Approximate values from a learned model

Calculations on Nb₂CrSi₆ [C222] with ML-DFT-r2SCAN yield a room-temperature resistivity of 51 uOhm cm. Calculations on Mg3Pt4Al [P4/mmm] with ML-PBEsol+SOC yield a room-temperature resistivity of 4.9 uOhm cm. Calculations on Pr₃Ga₆CuNi₄Os₂Ru₂ [P-6m2] with ML-DFT-r2SCAN yield a room-temperature resistivity of 55 uOhm cm. Calculations on SrLaIn₂ [P4/mmm] with ML-DFT-r2SCAN yield a room-temperature resistivity of 38.7 uOhm cm.